Compound  Symmetry  Functional  Formation energy [eV/atom]
Ca2NiCu3Sn4  P-4m2  ML-r2SCAN  -0.33